Surrogate-model predictions

## diamond cubic Si [Fd-3m], Ag on Si's site next to interstitial Na
ML-HSE06 results
pair binding energy for Fermi level at the conduction band minimum (positive = bound): 1.14 eV